## Li4MnW3O12 [P1], Os on W's site
ML-DD-RSH-CAM results
remark: further charges may be stable
donor level (+/0) above Ev: 1.34 eV

## amorphous La0.6Al0.4O1.09N0.27 on Ge
ML-r2SCAN with hybrid band edges results
remark: a learned potential made the glass; this method failed a lab check
electron tunneling barrier: 2.28 eV